A machine-learned model estimated all of the following values to approximate the stated functional; they are not calculations or measurements. Some random noise has been added.

Within the estimated r2SCAN approximation, the segregation energy (minimum dopant energy over interface sites minus its energy within the semiconductor) for the Ta5Si3/SiGe(001) interface with the sodium interstitial (remark: an idealized interface) takes the value about -1.3 eV.
For Pd on Ga's site next to interstitial N in β-Ga2O3 (C2/m), we find the estimated HSE06 binding energy (positive if they attract) (between neutral defects) to be about 1.51 eV.
Density functional theory with estimated r2SCAN+rVV10 puts the relaxed interfacial work of separation for the Ir(111)/Si3N4(0001) (α-silicon nitride type) interface with 1.9 atoms of sulfur per square nanometre (remark: this method failed its lab check) at 1.4 J/m2.
The estimated HSE06 result for the E_bind for neutral defects (positive if bound) of a substitutional Si impurity at the As site neighboring a substitutional Co impurity at the B site in zincblende boron arsenide is 0.2 eV.
We consider a vacancy whose nearest neighbours include three Se in diamond cubic Si (Fd-3m) after capturing palladium at an interstitial site, for which the estimated HSE06 neutral-interstitial binding energy is 1.85 eV.
The estimated r2SCAN prediction for the interfacial segregation energy of sodium at an interstitial site at the SiO2/Ge(001) interface (remark: an idealized interface; a learned potential made the glass) is -3.9 eV.
Note that the estimated HSE06 binding energy (positive if they attract) (between neutral defects) for a complex of a H interstitial defect and an Al interstitial defect in diamond-cubic germanium (Fd-3m, No. 227) is about 1.8 eV.
Using estimated r2SCAN+rVV10, we find that the work of adhesion (energy per area to part the interface into relaxed surfaces, leaving the impurity where the energy is lower) for the Cu(111)/monoclinic tungsten trioxide-structured WO3(010) junction incorporating boron at a dose of 2.7e14 cm^-2 (remark: this method failed a lab check: a work of adhesion's change between two substrates) is about 0.9 J/m2.
For interstitial Fe next to interstitial Ta in zinc-blende SiGe (F-43m, an ordered alloy), the binding energy (positive if they attract) (between neutral defects) at the estimated HSE06 level of theory is about 1.4 eV.
[estimated HSE06] The pair binding energy (positive if bound) for neutral defects for F on C's site next to interstitial Mn in 4H-SiC (P63mc) is 3.6 eV.
If estimated r2SCAN is used for a layer of Tl(0001) on a substrate of B-ended aluminium diboride-structured TaB2(0001) with 4.0e14 atoms/cm² of phosphorus sandwiched between them (remark: not checked against measurements), the resulting work of separation (relaxed separated slabs minus the joined interface, per unit area, with the impurity on its preferred side) is 0.8 J/m2.
Estimated r2SCAN predicts the relaxed separation work (lower of the values for leaving the impurity on the film or on the substrate) for orthorhombic perovskite-structured LaGaO3(010) covered first with 7.7 atoms/nm² of sulfur and then with Ag(111) (remark: not checked against measurements) to be 0.9 J/m2.
Within estimated r2SCAN+rVV10, the relaxed adhesion energy (work per area to split the interface, minimized over which surface keeps the impurity) for In(101) in contact with Ta-ended TaN(0001) (tungsten carbide type) across an interface containing an amount of nitrogen equivalent to 1.29 ML (remark: this method has passed no lab check, and failed one on pairs that react) comes to 1.76 J/m2.
Checked the estimated r2SCAN interface segregation energy for fluorine at an interstitial site at the interface of Lu3Si5 on Ge(111) (remark: an idealized interface) and got -2.73 eV.
Using estimated r2SCAN, we find that the dopant segregation energy for the PtSi/Ge(111) heterointerface hosting a substitutional phosphorus atom (remark: an idealized interface) is -1.0 eV.
